Neural-network predictions for materials that may not exist (not calculations).

formula	symmetry	method	result
SrIn3	P63/mmc, No. 194	ML-r2SCAN+rVV10	D(EF) 0.51 per eV per atom
Pu2NbZn11Cu2	P6/mmm, No. 191	ML-DFT (r2SCAN)	lowest of the three principal unscreened plasma energies 2.1 eV